Formula	Symmetry	Case	Functional	Remark	Result
magnesium oxide (MgO)	P63mc, hexagonal	missing Mg atom (V_Mg)	ML-HSE06 hybrid DFT	further charges may be stable	(0/-1) CTL above the VBM 1.46 eV
MgMn2CoC	P4/mmm	-	ML-r2SCAN meta-GGA	-	unscreened plasma frequency 2.49 eV
2L-Ti2BiSe2	-	-	ML-r²SCAN+rVV10	this method failed a lab check	work of separation 0.385 J/m²
Hf3GeO2(AsO4)4	Cm, monoclinic	evaluated at temperature T = 300 K	ML-r2SCAN meta-GGA	-	lattice thermal conductivity κ_pure of isotopically pure material 2.35 W/(m K)